Estimated by a model fitted to DFT

{"formula": "monoclinic HfO₂", "sg": "P2₁/c", "case": "complex of substitutional Y on the Hf site and an interstitial Be atom (Y(Hf)–Beᵢ)", "xc": "surrogate HSE06", "binding energy Eb for Y(Hf)⁻ + Beᵢ⁰ → (Y(Hf)-Beᵢ)⁻ (energy released on pairing) [eV]": 0.16}